These calculated values have been blurred a little, so none is exact

Crystal  Symmetry  System  Method  Result
polar orthorhombic HfO2  Pca21  C on the O site  approximate HSE06  E(-1/-2) − E_VBM 3.17 eV
4H-SiC  P63mc  complex of O substituting for C and a vacant C site at nearest-neighbour separation  approximate HSE06  position of the +1/0 level above the VBM 1.6 eV
HfZrO4  Pc  La_Hf-Ti_Hf complex, an ordered alloy  approximate HSE06  thermodynamic charge transition level (-1/-2) from the valence band 3.71 eV